Machine-learning estimates, not calculations

Calculations on the polonium(100)/protactinium nitride (100) interface with ML-estimated r2SCAN+rVV10 yield an ideal work of separation of 1.64 J/m².
With ML-estimated r2SCAN+rVV10, we obtain for the tantalum trisulfide (10-2)/niobium arsenide (001) interface an ideal work of separation of 2.53 J/m².
Calculations on the lanthanum bromide (10-10)/indium fluoride (01-12) interface with ML-estimated r2SCAN+rVV10 yield an ideal work of separation of 0.51 J/m².
With ML-estimated r2SCAN+rVV10, we obtain for the Ca3SnO(110)/scandium oxide (110) interface an ideal work of separation of 1.31 J/m².
Calculations on P-3m1 SnS2(0001) on R-3m BaGeF6(11-20) with ML-estimated r2SCAN+rVV10 yield an ideal work of separation of 0.2 J/m².
With ML-estimated r2SCAN+rVV10, we obtain for a film of magnesium(0001) on magnesium gallate (001) (remark: this method failed a lab check: a work of adhesion's change between two substrates) an ideal work of separation of 0.74 J/m².
Calculations on the Nb3Au(110)/β-W(100) interface with ML-estimated r2SCAN+rVV10 yield an ideal work of separation of 5.58 J/m².
Calculations on P4/mmm FePt(001) on P63/mmc RhTe(10-10) with ML-estimated r2SCAN+rVV10 yield an ideal work of separation of 2.98 J/m².
Calculations on the PaIr3(100)/copper zinc germanium selenide (001) interface with ML-estimated r2SCAN+rVV10 (remark: this method failed a lab check: work of separation) yield an ideal work of separation of 1.86 J/m².
Calculations on the cobalt distannide (101)/copper(111) interface with ML-estimated r2SCAN+rVV10 yield an ideal work of separation of 2.17 J/m².
With ML-estimated r2SCAN+rVV10, we obtain for the protactinium(110)/YGa2(0001) interface an ideal work of separation of 2.9 J/m².
With ML-estimated r2SCAN+rVV10, we obtain for the AuZn(110)/titanium ditelluride (0001) interface an ideal work of separation of 0.74 J/m².
Calculations on the iron rhodium (110)/tungsten diselenide (0001) interface with ML-estimated r2SCAN+rVV10 (remark: this method failed a lab check: work of separation) yield an ideal work of separation of 0.9 J/m².
Calculations on the LaCd(100)/calcium fluoride (111) interface with ML-estimated r2SCAN+rVV10 (remark: this method failed a lab check: work of separation) yield an ideal work of separation of 0.58 J/m².
Calculations on the Hf2Te(001)/LaZn(110) interface with ML-estimated r2SCAN+rVV10 yield an ideal work of separation of 1.38 J/m².
With ML-estimated r2SCAN+rVV10, we obtain for P-62m TaN(10-11) on Fm-3m LaN(100) (remark: this method failed a lab check: work of separation) an ideal work of separation of 1.95 J/m².
Calculations on P63/mcm Zr5Si3(10-10) on Fd-3m ZnAl2O4(110) with ML-estimated r2SCAN+rVV10 (remark: this method failed a lab check: work of separation) yield an ideal work of separation of 2.54 J/m².
Calculations on the rhodium monotelluride (10-11)/molybdenum disilicide (110) interface with ML-estimated r2SCAN+rVV10 yield an ideal work of separation of 3.01 J/m².
Calculations on the Co2MnSn(100)/Co2FeAl(100) interface with ML-estimated r2SCAN+rVV10 yield an ideal work of separation of 5.69 J/m².
Calculations on Fm-3m Au(110) on Pm-3m ThTe(110) with ML-estimated r2SCAN+rVV10 yield an ideal work of separation of 2.32 J/m².
With ML-estimated r2SCAN+rVV10, we obtain for Imm2 Cu2GeTe3(101) on Cmcm CaPtO3(010) (remark: this method failed a lab check: work of separation) an ideal work of separation of 1.39 J/m².
With ML-estimated r2SCAN+rVV10, we obtain for the bcc tungsten(111)/tetragonal yttrium disilicide (001) interface an ideal work of separation of 4.27 J/m².
With ML-estimated r2SCAN+rVV10, we obtain for the MgPd(111)/ZrRh3(100) interface an ideal work of separation of 3.34 J/m².
With ML-estimated r2SCAN+rVV10, we obtain for the lanthanum fluorosulfide (101)/Sr3Sn2O7(100) interface an ideal work of separation of 0.83 J/m².